Provenance: each value below was estimated by a machine-learned model emulating the named method, and none was calculated or measured. Some random noise has been added.

With exchange and correlation described by estimated HSE06, the stepwise interstitial binding energy for the Si4V complex in Ge (Fd-3m) after capturing an interstitial Li atom (remark: all defects neutral) is 0.93 eV.
The estimated HSE06 defect-pair binding energy (all species neutral, positive for attraction) for a pair of adjacent defects in SiGe (F-43m) comprising Na substituting for Ge and a single vanadium interstitial is 2.8 eV.
Turning to the nearest-neighbour configuration of the As-on-Ge substitution and substitutional Ta on the Ge site in SiGe (F-43m), the estimated HSE06 association energy (energy released on pairing, with all species neutral) amounts to 0.4 eV.
This section concerns a cluster of one B and one Zn substituted next to a vacancy in germanium (remark: all defects neutral), whose cumulative binding energy in estimated HSE06 is 1.1 eV.
Our estimated HSE06 estimate of the neutral-state binding energy for the Ti interstitial and one Si atom in place of a host Ge atom in adjacent positions in the Ge (Fd-3m) lattice is 0.38 eV.
The estimated HSE06 result for the neutral complex binding energy of Ta at a site normally held by Si and an interstitial B atom on neighbouring sites in SiGe is 1.9 eV.
At the estimated HSE06 level, the pair binding energy (neutral charge states, negative if unbound) for Si containing interstitial Pt and the Ta interstitial as nearest neighbours is 1.4 eV.
Result for SiGe, ordered as zinc blende (the real alloy is random) containing an extra N atom between lattice sites and substitutional Mn on the Si site as nearest neighbours (remark: all defects neutral), estimated HSE06 level, pair binding energy: 2.0 eV.
Note on substitutional Zn on the Ge site next to an interstitial Mn atom in SiGe, ordered as zinc blende (the real alloy is random): defect-pair binding energy (all species neutral, positive for attraction) with estimated HSE06 is 1.88 eV.
Q: What is the estimated HSE06 pairwise binding energy for Ge with substitutional C sitting right next to an interstitial Pt atom (remark: all defects neutral)? A: 0.2 eV.
Density functional theory with estimated HSE06 puts the binding energy (energy released when two neutral defects form a neutral pair) for Ni substituting for Si directly beside Se occupying one Si site in SiGe, ordered as zinc blende (the real alloy is random) at about 1.3 eV.
The estimated HSE06 functional places the binding energy for the H interstitial and Au occupying one Si site on neighbouring sites in SiGe (F-43m) (remark: all defects neutral) at 1.5 eV.
